- CuFeCoAl in F-43m: ML-r2SCAN rms Fermi velocity ⟨v_F²⟩^(1/2) 5.66 ×10⁵ m/s
- Al₂Ga₁₂La₅ in C2/m, #12: ML-r2SCAN rms Fermi velocity ⟨v_F²⟩^(1/2) 4.89 ×10⁵ m/s
- Ga₅Ir₂Mn₂Pd₁₅Si₃ in R3, #146: ML-r2SCAN rms Fermi velocity ⟨v_F²⟩^(1/2) 4.06 ×10⁵ m/s
- Ir₁₂NbSn₃ in P4/mmm, #123: ML-r2SCAN rms Fermi velocity ⟨v_F²⟩^(1/2) 3.78 ×10⁵ m/s
- AgMgZr₂ in P4/mmm, #123: ML-r2SCAN rms Fermi velocity ⟨v_F²⟩^(1/2) 4.22 ×10⁵ m/s
- Cs2BeNbAu4 in Fddd: ML-r2SCAN+rVV10 rms Fermi velocity ⟨v_F²⟩^(1/2) 3.92 ×10⁵ m/s
- Al₂LaPt₅ in I4/mmm, #139: ML-r2SCAN rms Fermi velocity ⟨v_F²⟩^(1/2) 7.11 ×10⁵ m/s
- BaMgNi₂ in Pmmn, #59: ML-r2SCAN rms Fermi velocity ⟨v_F²⟩^(1/2) 3.86 ×10⁵ m/s
- Br₂F₆MnNa₃ in C2/m, #12: ML-r2SCAN+U rms Fermi velocity ⟨v_F²⟩^(1/2) 1.12 ×10⁵ m/s
- Ag₄Cu₃GaLa₂ in P-4m2, #115: ML-r2SCAN rms Fermi velocity ⟨v_F²⟩^(1/2) 5.03 ×10⁵ m/s
- AuCdRu₆ in P4/mmm, #123: ML-r2SCAN rms Fermi velocity ⟨v_F²⟩^(1/2) 4.10 ×10⁵ m/s
- AuCu₄Pd₇ in P-1, #2: ML-r2SCAN rms Fermi velocity ⟨v_F²⟩^(1/2) 3.25 ×10⁵ m/s
- Hf₄MoTi₅ in P4/mmm, #123: ML-r2SCAN rms Fermi velocity ⟨v_F²⟩^(1/2) 2.84 ×10⁵ m/s
- CuInMgPd in F-43m, #216: ML-r2SCAN rms Fermi velocity ⟨v_F²⟩^(1/2) 12.2 ×10⁵ m/s
- Co₂MnNbNi in I4₁/amd, #141: ML-r2SCAN rms Fermi velocity ⟨v_F²⟩^(1/2) 2.92 ×10⁵ m/s
- AlLa₂Sc₂Te₃ in Fm-3m, #225: ML-r2SCAN rms Fermi velocity ⟨v_F²⟩^(1/2) 4.67 ×10⁵ m/s
- RbYbS2 in R-3m: ML-r2SCAN+rVV10 rms Fermi velocity ⟨v_F²⟩^(1/2) 1.07 ×10⁵ m/s
- Ag₃Pt₁₂Sn in P4/mmm, #123: ML-r2SCAN rms Fermi velocity ⟨v_F²⟩^(1/2) 3.71 ×10⁵ m/s
- Cr₄DySr₃Zn₇ in Cmmm, #65: ML-r2SCAN rms Fermi velocity ⟨v_F²⟩^(1/2) 3.62 ×10⁵ m/s
- Ni₂PtV in I-4m2, #119: ML-r2SCAN rms Fermi velocity ⟨v_F²⟩^(1/2) 3.24 ×10⁵ m/s
- Ta6Nb3Te2Se3 in P21/m: ML-r2SCAN rms Fermi velocity ⟨v_F²⟩^(1/2) 2.88 ×10⁵ m/s
- ZrPdAuIn in P21/c: ML-r2SCAN rms Fermi velocity ⟨v_F²⟩^(1/2) 5.10 ×10⁵ m/s
- H₃Nb₄ in I4/mmm, #139: ML-r2SCAN rms Fermi velocity ⟨v_F²⟩^(1/2) 5.54 ×10⁵ m/s
- La₃Mg₂Ni₂Rh₉Ti₂ in Ibam, #72: ML-r2SCAN rms Fermi velocity ⟨v_F²⟩^(1/2) 3.00 ×10⁵ m/s